Approximate values from a learned model for possibly hypothetical materials (not simulated directly):

NaHCl₂ (Pnnm) was studied in ML-DFT (r2SCAN), where its zero-point vibrational energy (ZPVE) equals 62 meV atom⁻¹.
Within ML-DFT (r2SCAN), La₂InPd₂ (P4/mbm) is found to have a zero-point vibrational energy (ZPVE) of 16 meV atom⁻¹.
Rb₅As₂Br₁₂ (R3̄m) was studied in ML-r²SCAN+rVV10, where its zero-point vibrational energy (ZPVE) equals 17 meV atom⁻¹.
Within ML-DFT (r2SCAN), MgRh₂SiO₆ (R3) is found to have a zero-point vibrational energy (ZPVE) of 83 meV atom⁻¹.